Estimated by a model fitted to DFT

{"compound": "SrAg5(0001) [P6/mmm] covered by ScAl3(110) [Pm-3m]", "method": "estimated r²SCAN+rVV10", "work of separation [J/m²]": 2}
{"compound": "Pb(111)–LiYF4(101) interface", "method": "estimated r²SCAN+rVV10", "remark": "this method failed a lab check: a work of adhesion's change between two substrates", "work of separation [J/m²]": 0.3}
{"compound": "Cu2SnTe3(121) [Imm2] covered by CoSi2(110) [Fm-3m]", "method": "estimated r²SCAN+rVV10", "work of separation [J/m²]": 1.4}
{"compound": "ErAuSn(110) [F-43m] covered by LuMg(100) [Pm-3m]", "method": "estimated r²SCAN+rVV10", "remark": "this method failed a lab check: work of separation", "work of separation [J/m²]": 2.5}
{"compound": "Cmcm FeAl6(001) on I41/amd Sn(110)", "method": "estimated r²SCAN+rVV10", "work of separation [J/m²]": 1.7}
{"compound": "Ge2Sb2Te5(0001) [P-3m1] covered by Ru7B3(0001) [P63mc]", "method": "estimated r²SCAN+rVV10", "remark": "this method failed a lab check: work of separation", "work of separation [J/m²]": 2.7}
{"compound": "Re(0001)–NiSi2(110) interface", "method": "estimated r²SCAN+rVV10", "remark": "this method has passed no lab check, and failed one on pairs that react", "work of separation [J/m²]": 4.1}
{"compound": "Rb2O(110) [Fm-3m] covered by RuSi(110) [P213]", "method": "estimated r²SCAN+rVV10", "work of separation [J/m²]": 2}
{"compound": "Im-3m Li(100) on P42/mnm SnO2(100)", "method": "estimated r²SCAN+rVV10", "remark": "this method failed a lab check: work of separation", "work of separation [J/m²]": 2.5}
{"compound": "Bi2Te3(0001) [R-3m] covered by Pd(110) [Fm-3m]", "method": "estimated r²SCAN+rVV10", "remark": "this method failed a lab check: work of separation", "work of separation [J/m²]": 2.2}
{"compound": "Ti(10-10) [P63/mmc] covered by TiSi2(010) [Fddd]", "method": "estimated r²SCAN+rVV10", "work of separation [J/m²]": 4.3}
{"compound": "La2O2S(0001) [P-3m1] covered by Nb3Pt(111) [Pm-3n]", "method": "estimated r²SCAN+rVV10", "remark": "this method failed a lab check: work of separation", "work of separation [J/m²]": 2.6}
{"compound": "Pd4Se(100) [P-421c] covered by PdCoO2(0001) [R-3m]", "method": "estimated r²SCAN+rVV10", "work of separation [J/m²]": 3.7}
{"compound": "Sr3BiN(110) [Pm-3m] covered by LaCuO3(10-14) [R-3c]", "method": "estimated r²SCAN+rVV10", "remark": "this method failed a lab check: work of separation", "work of separation [J/m²]": 1.9}
{"compound": "SrH2(011) [Pnma] covered by Ta3B2(100) [P4/mbm]", "method": "estimated r²SCAN+rVV10", "remark": "this method failed a lab check: work of separation", "work of separation [J/m²]": 2.4}
{"compound": "Fm-3m LuS(100) on Fm-3m NbN(100)", "method": "estimated r²SCAN+rVV10", "work of separation [J/m²]": 1.6}
{"compound": "KLaTe2(01-12) [R-3m] covered by CaBr2(110) [Pnnm]", "method": "estimated r²SCAN+rVV10", "work of separation [J/m²]": 0.5}
{"compound": "I4/mcm V5Si3(110) on Fd-3m HfMo2(110)", "method": "estimated r²SCAN+rVV10", "work of separation [J/m²]": 4.8}
{"compound": "ZnF2(100) [P42/mnm] covered by CoPt(100) [P4/mmm]", "method": "estimated r²SCAN+rVV10", "remark": "this method failed a lab check: work of separation", "work of separation [J/m²]": 0.9}
{"compound": "KH(100) [Fm-3m] covered by LaCuOSe(101) [P4/nmm]", "method": "estimated r²SCAN+rVV10", "work of separation [J/m²]": 0.6}
{"compound": "CaTiO3(001) [Pnma] covered by Cu3NbS4(110) [P-43m]", "method": "estimated r²SCAN+rVV10", "work of separation [J/m²]": 0.9}
{"compound": "GaSb(110) [F-43m] covered by NiSb2(010) [Pnnm]", "method": "estimated r²SCAN+rVV10", "remark": "this method failed a lab check: work of separation", "work of separation [J/m²]": 0.8}
{"compound": "I4/m Zr5Te4(110) on P63/mmc Re(0001)", "method": "estimated r²SCAN+rVV10", "work of separation [J/m²]": 2.2}
{"compound": "LaPd3(110) [Pm-3m] covered by Ta2Ni(110) [I4/mcm]", "method": "estimated r²SCAN+rVV10", "work of separation [J/m²]": 4.2}